β-Al0.25In0.25Ga1.5O3/β-Al0.75Ga1.25O3 heterostructure, (010) orientation, at the in-plane lattice constant of β-Al1.25In0.5Ga0.25O3
functional: an ML model of a dielectric-dependent hybrid with spin–orbit coupling
remark: this method failed a lab check
conduction band discontinuity ΔE_c (positive if higher in β-Al0.75Ga1.25O3): 0.8 eV

monoclinic Cs2Cu10Te3Cl24(103) slab (P2_1)
functional: an ML model of the study of adsorption in HSE06 (starting from r²SCAN+rVV10's structures)
CO adsorption energy (HSE06): -0.4 eV